Estimated by a model fitted to DFT

formula; theory; remark; result
calcium(001)/Mg-terminated magnesium diboride (0001); ML-estimated r2SCAN+rVV10; this method has passed no lab check, and failed one on pairs that react; ideal work of separation (W_sep) 1.24 J/m2
TmMg(110)/potassium(110) interface; ML-estimated r2SCAN+rVV10; -; separation work 0.7 J/m2
TiTc(100)/palladium tetrafluoride (010) interface; ML-estimated r2SCAN+rVV10; this method failed a lab check: work of separation; separation work 7.13 J/m2
ZrIr₃(100)/MgAu(110) interface; ML-estimated r2SCAN+rVV10; -; separation work 3.31 J/m2
Fm-3m Pd(100) on R-3m Ba3V2O8(01-12); ML-estimated r2SCAN+rVV10; this method failed a lab check: work of separation; separation work 0.85 J/m2
PtSn(101̄1)/indium monotelluride (110) interface; ML-estimated r2SCAN+rVV10; -; separation work 1.53 J/m2
Fm-3m ErSb(100) on Fm-3m InTe(100); ML-estimated r2SCAN+rVV10; -; separation work 1.03 J/m2
AgYTe₂(001)/Ba₂OTe(001) interface; ML-estimated r2SCAN+rVV10; -; separation work 0.5 J/m2